monoclinic S6Sr2TaTl (P2_1/c, monoclinic)
functional: ML-r2SCAN
remark: without LO-TO splitting
ω_max(Γ): 380 cm^-1

Ag2MgSiI2S2 (P-1)
functional: ML-r2SCAN
hole mass: 1.14 mₑ